Estimates for ideal, clean interfaces

## AlGaAs₂(100) [zincblende (110)] on cubic La₂O₃(110)
surrogate r²SCAN+rVV10 results
work of separation W_sep: 1.86 J/m^2

## Pnma SrRuO3(010) on Pm-3m NdHg(110)
surrogate r²SCAN+rVV10 results
work of separation W_sep: 4.09 J/m^2

## NdPt₂(110) on Si(110)
surrogate r²SCAN+rVV10 results
remark: this method failed a lab check: work of separation
work of separation W_sep: 3.35 J/m^2

## Na(100) on Mn₅Ge₃(101̄0)
surrogate r²SCAN+rVV10 results
work of separation W_sep: 1.14 J/m^2

## Cmcm Zr3AlN(001) on P-3m1 MgBe2N2(0001)
surrogate r²SCAN+rVV10 results
remark: this method failed a lab check: work of separation
work of separation W_sep: 1.12 J/m^2

## ZrSiSe(001) on ZnGa₂O₄(100)
surrogate r²SCAN+rVV10 results
remark: this method failed a lab check: work of separation
work of separation W_sep: 0.96 J/m^2

## Zr(0001) on Zr₃AlN(001)
surrogate r²SCAN+rVV10 results
work of separation W_sep: 3.67 J/m^2

## Ba₂Nb₅O₉(001) on MgGeP₂(001)
surrogate r²SCAN+rVV10 results
remark: this method failed a lab check: work of separation
work of separation W_sep: 1.23 J/m^2